| Crystal | Functional | Remark | Work of adhesion Wad for rigid separation [J/m²] |
|---|---|---|---|
| AlSn electrode on HfO2 | ML-r²SCAN | a learned potential made the glass | 1.55 |
| crystalline HfNb electrode on ZrO2, with 4.5 O/nm² at the interface | ML-r²SCAN | a learned potential made the glass | 3.54 |
| Lu3Hf electrode on HfO2 | ML-r²SCAN | a learned potential made the glass | 4.14 |
| crystalline AgCd on amorphous HfSiO4 | ML-r²SCAN | a learned potential made the glass | 0.25 |
| Bi3Pt electrode on HfSiO4 | ML-r²SCAN | a learned potential made the glass | 0.14 |
| Sb3V on amorphous ZrO2 | ML-r²SCAN | a learned potential made the glass | 0.41 |
| crystalline Cr3W electrode on HfO2, with 4.5 O/nm² at the interface | ML-r²SCAN | a learned potential made the glass | 2.92 |
| Sr3Ir on amorphous SiO2 | ML-r²SCAN | a learned potential made the glass | 2.38 |
| crystalline Ta3Al electrode on ZrO2 | ML-r²SCAN | a learned potential made the glass | 3.55 |
| La3Y on amorphous ZrO2 | ML-r²SCAN | a learned potential made the glass | 4.03 |
| Ir3Mg electrode on HfO2, with 2 O/nm² at the interface | ML-r²SCAN | a learned potential made the glass | 3.23 |
| Co3Lu electrode on SiO2 | ML-r²SCAN | a learned potential made the glass | 2.09 |
| crystalline AlOs electrode on ZrO2 | ML-r²SCAN | a learned potential made the glass | 2.95 |
| Sb3Ca electrode on Al2O3 | ML-r²SCAN | a learned potential made the glass | 1.20 |
| Ag3Ru electrode on ZrO2, with 2 O/nm² at the interface | ML-r²SCAN | a learned potential made the glass | 1.67 |
| crystalline HfAlC2 electrode on HfO2 | ML-r²SCAN | a learned potential made the glass | 3.27 |
| Fe3W on amorphous SiO2 | ML-r²SCAN | a learned potential made the glass | 1.64 |
| HfTi on amorphous Al2O3 | ML-r²SCAN | a learned potential made the glass | 4.12 |
| Ta3Ag electrode on HfO2, with 2 O/nm² at the interface | ML-r²SCAN | a learned potential made the glass | 2.79 |
| crystalline Ta3Pt electrode on ZrO2 | ML-r²SCAN | a learned potential made the glass | 3.86 |
| Ca3W electrode on ZrO2 | ML-r²SCAN | a learned potential made the glass | 3.43 |
| crystalline W3Ti electrode on Al2O3 | ML-r²SCAN | a learned potential made the glass | 3.02 |
| crystalline HfN electrode on HfO2 | ML-r²SCAN | a learned potential made the glass | 2.78 |
| YTa electrode on Al2O3 | ML-r²SCAN | a learned potential made the glass | 3.41 |